ML estimates for possibly hypothetical materials (not simulated directly).

With ML-r2SCAN with HSE06 band edges, we obtain for Pm on Cu's site in CuZn2AlSe4 (I-42m) (in the growth that favours it most) (remark: further charges may be stable) a formation energy E_f of the defect with charge +2 for a Fermi level at the top of the valence band of 0.66 eV.
With ML-DFT (r2SCAN), we obtain for CRuSn2Ta3 (Fd-3m, #227) an abs. cross section per particle volume (small sphere in water, 700–1350 nm) of 4.40 μm²/μm³.
Calculations on BiCl6Rb3 (P2_1/c, #14) with ML-r2SCAN shifted to the HSE06 gap with spin–orbit coupling yield a Δn(589 nm) of 0.0083.
With ML-DFT (r2SCAN), we obtain for the (110) surface of AlFe2O4 (Fd-3m, #227) an isotropic part of the surface stress tensor (positive for tension) of 0.04 N/m.
With ML-r2SCAN+U, we obtain for Ag6AlCo3La2O12 (P-3m1, #164) a largest magnetic moment from the spin density integrated over an atomic sphere of 2.37 μ_B.
With ML-r2SCAN+rVV10, we obtain for Rb2U2ZrSe6 (C2/m) a DOS at the Fermi level (SOC included) of 0.125 per eV per atom.
With ML-r2SCAN+rVV10, we obtain for BiInLa (I4/mmm, #139) a cohesive energy including spin-orbit coupling of 3.65 eV atom⁻¹.
With ML-DFT (r2SCAN), we obtain for C5Hf3NbSc2 (R-3m, #166) an imaginary part of the interband dielectric function at 5 eV of 8.9.
With ML-DFT (r2SCAN), we obtain for V3Zn5 (Immm, #71) a stiffness coefficient c44 of 92.8 GPa.
With ML-DFT (r2SCAN), we obtain for Ag2BaGa3 (Cmcm, #63) a reflectivity at the dip wavelength of 57.4 %.
With ML-DFT (r2SCAN), we obtain for BaGa4Ir (Pmma, #51) a real part of the relative permittivity at 633 nm of 4.0.
Calculations on Al3Hf4Ti (I4/mmm, #139) with ML-DFT (r2SCAN) yield a maximum plasma energy ħω_p of 2.69 eV.
With ML-r2SCAN with spin–orbit coupling, we obtain for BaCsF7Zr (Pnma, #62) a spin-splitting coefficient αVB of 0.0000 eV Å.
With ML-DFT (r2SCAN), we obtain for Co2O3Sm2Te2 (I4/mmm, #139) (remark: 4f moments left out) a magnetization of 0.000 T.
With ML-r2SCAN+U and HSE06, we obtain for RaSr3Mn4O12 (P-6m2) a maximum longitudinal piezoelectric coefficient d33* of 1.0 pC/N.
Calculations on Fe on Ni's site in NiO2 (P-3m1) with ML-r2SCAN+rVV10, against HSE06's band edges yield a deepest defect level measured from the nearest band edge of 0.91 eV.
With ML-DFT (r2SCAN), we obtain for Mg2FeIrAs2 (Ibam) an imaginary part of the interband dielectric function at 5 eV of 10.1.
Calculations on Ir2LaMoZn (Aem2, #39) with ML-DFT (r2SCAN) yield a DOS at the Fermi level (SOC included) of 0.74 per eV per atom.
Calculations on Mn2SbSeTl4 (Imm2, #44) with ML-r2SCAN+rVV10 yield an energy separation to the next conduction band of 0.24 eV.
With ML-DFT (r2SCAN), we obtain for Gd3Zn11 (Immm) a stiffness coefficient c33 of 134 GPa.
Calculations on CaScAg2 (P4/mmm) with ML-DFT (r2SCAN) yield a Young's modulus of 60 GPa.
Calculations on Cl6CsLiU (P312, #149) with ML-r2SCAN+U+rVV10 yield a density-of-states mass of conduction electrons of 17.3 m0.
With ML-DFT (r2SCAN), we obtain for Al8Hf3Sc (P3m1, #156) a universal anisotropy index (5G_V/GR + KV/KR − 6) of 0.0189.
Calculations on Ge6Na2O13 (C2/m, #12) with ML-r2SCAN+rVV10 yield a crystal binding energy relative to isolated atoms of 4.93 eV atom⁻¹.